Machine-learning estimates, not calculations

{"formula": "HfO2", "sg": "Pca21", "case": "Al atom occupying a Hf site paired with a Fe_i interstitial", "xc": "estimated HSE06", "binding energy for Al_Hf(-1) + Fe_i(-2) → Al_Hf–Fe_i(-3) [eV]": 0.21}